Predictions of a model fitted to DFT (not calculations).

Q: What does ML-r2SCAN with HSE06's shift give for GeSiTeSe glass (atomic ratio Ge:Si:Te:Se = 22:19:39:20) (remark: a learned potential made the glass; this method failed a lab check)?
A: The predicted Tauc gap is 1.0 eV.

Task: estimate the ML-r2SCAN with HSE06's shift result for Al16.8Zr16.4P2.5O64.3 glass (remark: a learned potential made the glass; this method failed a lab check).
Answer: predicted Tauc gap 5.4 eV

Task: estimate the ML-r2SCAN with HSE06's shift result for amorphous N27W25Sr25Zr23 oxide (remark: a learned potential made the glass; this method failed a lab check).
Answer: predicted Tauc gap 4.3 eV

Task: estimate the ML-r2SCAN with HSE06's shift result for amorphous Hf75Al20Si5 oxynitride with 50% N (remark: a learned potential made the glass; this method failed a lab check).
Answer: predicted Tauc gap 3.4 eV

Task: estimate the ML-r2SCAN with HSE06's shift result for amorphous Nb34Hf30Y30Si6 oxide (remark: a learned potential made the glass; this method failed a lab check).
Answer: predicted Tauc gap 4.5 eV

Task: estimate the ML-r2SCAN with HSE06's shift result for B29.3Si10.3O51.9N8.5 glass (remark: a learned potential made the glass; this method failed a lab check).
Answer: predicted Tauc gap 5.9 eV

Q: What does ML-r2SCAN with HSE06's shift give for GeSiSe glass (atomic ratio Ge:Si:Se = 28:40:32) (remark: a learned potential made the glass; this method failed a lab check)?
A: The predicted Tauc gap is 1.1 eV.

Task: estimate the ML-r2SCAN with HSE06's shift result for SnGeTe glass (atomic ratio Sn:Ge:Te = 39:38:23) (remark: a learned potential made the glass; this method failed a lab check).
Answer: predicted Tauc gap 0.3 eV

Q: What does ML-r2SCAN with HSE06's shift give for W19.3Hf4.1In1.9Al2.2O72.4 glass (remark: a learned potential made the glass; this method failed a lab check)?
A: The predicted Tauc gap is 4.1 eV.

Task: estimate the ML-r2SCAN with HSE06's shift result for amorphous B50Ni47Cu3 oxide (remark: a learned potential made the glass; this method failed a lab check).
Answer: predicted Tauc gap 4.6 eV

Task: estimate the ML-r2SCAN with HSE06's shift result for Ti27Y4.2Bi3.5O65.4 glass (remark: a learned potential made the glass; this method failed a lab check).
Answer: predicted Tauc gap 3.9 eV

Task: estimate the ML-r2SCAN with HSE06's shift result for Si22.9Zr8.5Al5.5O47.3N15.8 glass (remark: a learned potential made the glass; this method failed a lab check).
Answer: predicted Tauc gap 4.2 eV